Surrogate-model predictions

Calculations on a film of Cu(111) [Fm-3m] on In6S7(001) [P2_1/m] with ML-predicted r2SCAN+rVV10 (remark: this method failed a lab check: work of separation) yield a work of separation of 1.36 J/m².
With ML-predicted r2SCAN+rVV10, we obtain for I4/mmm VNi3(112) on P-3m1 MgI2(01-11) (remark: this method failed a lab check: work of separation) a work of separation of 1.02 J/m².